Crystal, Space group, System, Theory, Remark, Result
calcium selenate (1 0 0) surface, P2_1/c, from the bulk band edges, ML-DFT-HSE06, -, ionisation energy 8.85 eV
single-layer SnSe/Sc (10-10) interface, -, -, ML-r²SCAN+rVV10 with HSE06 band edges, this method failed a lab check, φBn 0.60 eV